Machine-learning estimates, not calculations

| Compound | Method | Remark | W_sep [J/m²] |
|---|---|---|---|
| La (001) on a GaN (10−10) (wurtzite structure) substrate | surrogate r2SCAN+rVV10 | this method failed its lab check | 2.4 |
| WC-type ZrTe (10-11)/orthorhombic TiSi (110) | surrogate r2SCAN+rVV10 | - | 2.5 |